Surrogate-model predictions

We ran ML-estimated r2SCAN+rVV10 on a cubic ZrRh$_3$(111)/cubic HgF$_2$(100) junction (remark: this method failed a lab check: work of separation) and found that its work of separation is 3.1 J/m². When a hexagonal Be(10-10)/cubic HoS(100) junction is calculated with ML-estimated r2SCAN+rVV10, the work of separation is 1.6 J/m². We ran ML-estimated r2SCAN+rVV10 on Ba(110)/zircon-type YPO$_4$(100) (remark: this method failed a lab check: a work of adhesion's change between two substrates) and found that its work of separation is 0.9 J/m². We ran ML-estimated r2SCAN+rVV10 on a cubic TiRe(100)/cubic CdTe(100) junction (remark: this method failed a lab check: work of separation) and found that its work of separation is 2.3 J/m².